## cubic Al3O3(PO4) (space group P-43m)
ML-HSE06 results
estimated VBM–CBM gap: 6.80 eV

## film of Au (111) on LaOBr (001)
ML-r²SCAN+rVV10 results
remark: this method failed a lab check
work of separation W_sep: 0.36 J/m^2

## orthorhombic Sr2Mg3Ag6Sn (space group Cmmm)
ML-r²SCAN results
shear modulus of elasticity: 21.6 GPa

## orthorhombic BiInSe3 (space group Pnma), Bi-site Sn (Sn_Bi), in the growth that favours it most
ML-r²SCAN+rVV10 with HSE06 band edges results
remark: further charges may be stable
midgap formation energy: 0.40 eV

## hexagonal BaGeMoO6 (space group P-6c2), Mo self-interstitial (Mo_i)
ML-HSE06 results
remark: further charges may be stable
(+/0) thermodynamic transition level above the valence band edge: 3.19 eV

## monoclinic Ca3(BO3)P (space group Pm), O vacancy (V_O)
ML-HSE06 results
remark: further charges may be stable
(+/0) thermodynamic transition level above the valence band edge: 1.18 eV

## monoclinic CeAgSe2 (space group P21/c)
ML-r²SCAN results
effective mass of a hole (m*h): 7.1 m_e

## hexagonal Ti5BSb3 (space group P63/mcm), (11-20)-oriented surface
ML-BEEF-vdW, on RPBE's structures results
BEEF-vdW adsorption energy of OH: -2.07 eV

## amorphous SiO2/HfO2 with an oxide layer of 75% Dy and 25% Ce
ML-r²SCAN results
remark: a learned potential made the glass; this method failed a lab check; the HfO2 is largely crystalline
ΔVt: -0.437 V

## β-Al1.25Ga0.75O3/β-Al0.75Ga1.25O3 on β-AlGaO3(010)
an ML model of a dielectric-dependent hybrid with spin–orbit coupling results
remark: this method failed a lab check
valence band offset ΔEv (positive if lower in β-Al0.75Ga1.25O3): -0.10 eV

## orthorhombic Li9Ta2B8C18 (space group Fmm2)
ML-r²SCAN, quasi-harmonic to first order results
r²SCAN orientation-averaged coefficient of linear thermal expansion at room temperature: 7.5 ppm/°C

## trigonal Nb3Cu12Sb16W (space group P-3m1)
ML-r²SCAN results
E_form: 0.01 eV/atom